Machine-learning estimates:

With ML-r2SCAN+rVV10 with HSE06 band edges, we obtain for N on Se's site in As2SeS2 (P21/c) (remark: further charges may be stable) an acceptor ionization energy (1-/0) of 0.61 eV.
With ML-DD-RSH-CAM, we obtain for tantalum on the cesium site in CsTaAs2 (I-42d, #122) (remark: further charges may be stable) an acceptor ionization energy (1-/0) of 1.44 eV.
With ML-r2SCAN with HSE06 band edges, we obtain for interstitial Rh in BaF2 (Fm-3m) (remark: further charges may be stable) an acceptor ionization energy (1-/0) of 6.19 eV.
With ML-HSE06, we obtain for the Al_Hf defect in HfZr3O8 (I-42m, no. 121) (remark: further charges may be stable) an acceptor ionization energy (1-/0) of 0.98 eV.
Calculations on the Li_Mg defect in benitoite-type KMgP3O9 with ML-HSE06 (remark: further charges may be stable) yield an acceptor ionization energy (1-/0) of 0.73 eV.
With ML-HSE06, we obtain for the N_O defect in X1 phase Y2SiO5 (remark: further charges may be stable) an acceptor ionization energy (1-/0) of 2.20 eV.
Calculations on Fe on In's site in InAlP2 (I-42d) with ML-r2SCAN with HSE06 band edges (remark: further charges may be stable) yield an acceptor ionization energy (1-/0) of 1.18 eV.
With ML-r2SCAN with HSE06 band edges, we obtain for Ce on Ca's site in CaAgScS3 (P21/m) (remark: further charges may be stable) an acceptor ionization energy (1-/0) of 1.55 eV.